# Neural-network predictions for materials that may not exist (not calculations)

* CaErSe2 in R-3m, (10-11) surface: ML-r2SCAN WF 2.9 eV
* CaEu4O5 in I4/m, (210) surface: ML-r2SCAN+rVV10 WF 2.3 eV
* Ba3Pt2Si7 in P321, (0001) surface: ML-r2SCAN+rVV10 WF 2.8 eV
* SnAg in P4/nmm, (001) surface: ML-r2SCAN WF 4.3 eV
* (111) cubic HfCu4In surface in F-43m, cubic: ML-r2SCAN WF 4.7 eV
* Ba3Al7Si16 in P-43n, (110) surface: ML-PBEsol WF 3.8 eV
* (100) cubic Ta surface in Im-3m, cubic: ML-r2SCAN WF 3.7 eV
* (0001) rhombohedral Li2AuIn2 surface in R-3m, rhombohedral: ML-r2SCAN WF 2.9 eV
* (112) tetragonal Ce5Ti5As2F6 surface in P-4m2, tetragonal: ML-r2SCAN WF 2.9 eV
* Ni3Rh in Pm-3m, (321) surface: ML-r2SCAN WF 4.7 eV
* (10-11) rhombohedral Li2Cu3Al surface in R-3m, rhombohedral: ML-r2SCAN WF 3.2 eV
* (110) tetragonal Zn7Ag surface in P4/mmm, tetragonal: ML-r2SCAN WF 4.3 eV